Surrogate-model predictions

{"formula": "baddeleyite-type hafnium dioxide", "case": "K_Hf–Ta_Hf pair", "xc": "ML-HSE06", "binding energy (positive if they attract) (K_Hf(+1) + Ta_Hf(+1) → K_Hf–Ta_Hf(+2)) [eV]": 0}